In₂NiSe₂S₂ (space group R3̄m) | ML-r2SCAN+rVV10 (remark: without LO-TO splitting) | highest Γ-point phonon frequency: 344 cm^-1
CuIn₂Se₄ (space group Fd3̄m) | ML-r2SCAN (remark: without LO-TO splitting) | highest Γ-point phonon frequency: 219 cm^-1
Na3TaTe3Se (space group R3m) | ML-r2SCAN+rVV10 (remark: without LO-TO splitting) | highest Γ-point phonon frequency: 280 cm^-1
YSeF (yttrium fluoroselenide) (space group Pnma) | ML-r2SCAN+rVV10 (remark: without LO-TO splitting) | highest Γ-point phonon frequency: 400 cm^-1
Zn₁₁Fe₂P₂W₂O₂₅ (space group R3̄m) | ML-r2SCAN+U (remark: without LO-TO splitting) | highest Γ-point phonon frequency: 1010 cm^-1
Ba₃SnSeS₃ (space group R3m) | ML-r2SCAN+rVV10 (remark: without LO-TO splitting) | highest Γ-point phonon frequency: 239 cm^-1
RbMoO₂(AsO₄) (space group Pnma) | ML-r2SCAN (remark: without LO-TO splitting) | highest Γ-point phonon frequency: 1012 cm^-1
ZnTiNi₂Bi₂ (space group I4̄2d) | ML-r2SCAN (remark: without LO-TO splitting) | highest Γ-point phonon frequency: 231 cm^-1
CaMnFe₄O₈ (space group F4̄3m) | ML-r2SCAN+U (remark: without LO-TO splitting) | highest Γ-point phonon frequency: 651 cm^-1
BeSeO₄ (beryllium selenate) (space group P3₁21) | ML-HSE06 (remark: without LO-TO splitting) | highest Γ-point phonon frequency: 1054 cm^-1
Sr4PtO6 (space group R-3c) | ML-r2SCAN (remark: without LO-TO splitting) | highest Γ-point phonon frequency: 561 cm^-1
Ca₄Pb₂WO₁₂ (space group R3m) | ML-r2SCAN (remark: without LO-TO splitting) | highest Γ-point phonon frequency: 796 cm^-1
Sm₂Mo₃O₁₂ (samarium molybdate) (space group Pbcn) | ML-r2SCAN+U+rVV10 (remark: without LO-TO splitting) | highest Γ-point phonon frequency: 995 cm^-1
Li₂MnSnS₄ (space group I4̄2m) | ML-r2SCAN (remark: without LO-TO splitting) | highest Γ-point phonon frequency: 374 cm^-1
Cu₂SnPSe₄ (space group P3₁21) | ML-r2SCANh (remark: without LO-TO splitting) | highest Γ-point phonon frequency: 393 cm^-1
Rb₈Mo₃SO₁₆ (space group C2/m) | ML-HSE06 (remark: without LO-TO splitting) | highest Γ-point phonon frequency: 1040 cm^-1
La₂AgCuO₂S₂ (space group P4̄m2) | ML-r2SCAN (remark: without LO-TO splitting) | highest Γ-point phonon frequency: 469 cm^-1
SnGeSe₂ (space group Cm) | ML-r2SCAN+rVV10 (remark: without LO-TO splitting) | highest Γ-point phonon frequency: 186 cm^-1
Rb₄Re₂O₉ (space group C2/c) | ML-r2SCAN0 (remark: without LO-TO splitting) | highest Γ-point phonon frequency: 975 cm^-1
Mg₂₄CoAu₃C₈N₂₈ (space group Pmm2) | ML-r2SCAN (remark: without LO-TO splitting) | highest Γ-point phonon frequency: 2200 cm^-1
Pb₂Sc₄HfO₁₂ (space group Fd3̄m) | ML-r2SCAN (remark: without LO-TO splitting) | highest Γ-point phonon frequency: 712 cm^-1
Mn₂Zn₃In₆Ge₃O₂₂ (space group C2) | ML-r2SCAN+U (remark: without LO-TO splitting) | highest Γ-point phonon frequency: 753 cm^-1
Zn₃Al₂Ge₃As₈ (space group I4̄3m) | ML-r2SCAN+rVV10 (remark: without LO-TO splitting) | highest Γ-point phonon frequency: 363 cm^-1
Na₈At₄SO₅ (space group I4/mmm) | ML-r2SCAN+U (remark: without LO-TO splitting) | highest Γ-point phonon frequency: 943 cm^-1